Surrogate-model predictions for materials that may not exist (not calculations).

With ML-r2SCAN+rVV10, we obtain for tetragonal InZn2AgSe4(001) (space group I-42m, #121) (from the bulk band edges) a VBM depth below vacuum of 5.44 eV.
Calculations on the (100) surface of RbBeNbO4 (space group Pna21) (from the bulk band edges) with ML-r2SCAN meta-GGA yield a VBM depth below vacuum of 6.51 eV.
With ML-r2SCAN meta-GGA, we obtain for monoclinic SrH2P2O7(112) (space group C2/c, #15) (from the bulk band edges) a VBM depth below vacuum of 8.11 eV.
Calculations on monoclinic AgC2N3(100) (space group P2_1/m, #11) (from the bulk band edges) with ML-r2SCAN+rVV10 yield a VBM depth below vacuum of 6.34 eV.
Calculations on monoclinic TiPbAg3LiO6(40-1) (space group C2, #5) (from the bulk band edges) with ML-r2SCAN meta-GGA yield a VBM depth below vacuum of 5.69 eV.
Calculations on monoclinic WSm2O6(10-1) (space group P2/c, #13) (from the bulk band edges) with ML-r2SCAN meta-GGA (remark: 4f levels left out) yield a VBM depth below vacuum of 6.92 eV.
Calculations on triclinic Ga15MnY16O48(1-10) (space group P-1, #2) (from the bulk band edges) with ML-r2SCAN meta-GGA yield a VBM depth below vacuum of 5.48 eV.
Calculations on cubic PaLuBa2O6(221) (space group Fm-3m, #225) (from the bulk band edges) with ML-HSE06 hybrid DFT yield a VBM depth below vacuum of 5.33 eV.
Calculations on tetragonal OsSrK2O6(110) (space group I4/m, #87) (from the bulk band edges) with ML-r2SCAN meta-GGA yield a VBM depth below vacuum of 4.73 eV.
Calculations on tetragonal AgSrOF(100) (space group P4/nmm, #129) (from the bulk band edges) with ML-r2SCAN meta-GGA yield a VBM depth below vacuum of 4.18 eV.
With ML-r2SCAN+rVV10, we obtain for monoclinic BiAsS3(010) (space group P2_1/m, #11) (from the bulk band edges) a VBM depth below vacuum of 5.72 eV.
Calculations on cubic ZnB2O4(110) (space group Fd-3m, #227) (from the bulk band edges) with ML-r2SCAN meta-GGA yield a VBM depth below vacuum of 7.84 eV.
Calculations on triclinic ZrCuF6(100) (space group P-1, #2) (from the bulk band edges) with ML-HSE06 hybrid DFT yield a VBM depth below vacuum of 9.78 eV.
With ML-r2SCAN+rVV10, we obtain for orthorhombic LaI3(010) (space group Cmcm, #63) (from the bulk band edges) a VBM depth below vacuum of 6.21 eV.
Calculations on rhombohedral Mg3YAsP2(41-50) (space group R3m, #160) (from the bulk band edges) with ML-r2SCAN+rVV10 yield a VBM depth below vacuum of 4.33 eV.
With ML-HSE06 hybrid DFT, we obtain for rhombohedral ULa3Rb3Se8(0001) (space group R-3m, #166) (from the bulk band edges) a VBM depth below vacuum of 2.47 eV.
Calculations on orthorhombic MgHgS2(010) (space group Pna2_1, #33) (from the bulk band edges) with ML-r2SCAN meta-GGA yield a VBM depth below vacuum of 6.46 eV.
With ML-HSE06 hybrid DFT, we obtain for cubic TiGeO4(110) (space group F-43m, #216) (from the bulk band edges) a VBM depth below vacuum of 10.14 eV.
With ML-HSE06 hybrid DFT, we obtain for the (0001) surface of ZnBe2N2 (space group P-3m1) (from the bulk band edges) a VBM depth below vacuum of 4.73 eV.
Calculations on the (130) surface of ZnPtF4 (space group Cmmm) (from the bulk band edges) with ML-HSE06 hybrid DFT yield a VBM depth below vacuum of 7.50 eV.
With ML-r2SCAN meta-GGA, we obtain for orthorhombic Sr2GeO3(011) (space group Amm2, #38) (from the bulk band edges) a VBM depth below vacuum of 3.74 eV.
With ML-r2SCAN meta-GGA, we obtain for tetragonal InAgO2(102) (space group I-42d, #122) (from the bulk band edges) a VBM depth below vacuum of 5.75 eV.
With ML-r2SCAN+rVV10, we obtain for monoclinic SrSb2Pb7F22(10-1) (space group P2_1/m, #11) (from the bulk band edges) a VBM depth below vacuum of 6.72 eV.
Calculations on the (110) surface of Ag4(SO4)Te (space group P213) (from the bulk band edges) with ML-r2SCAN meta-GGA yield a VBM depth below vacuum of 6.03 eV.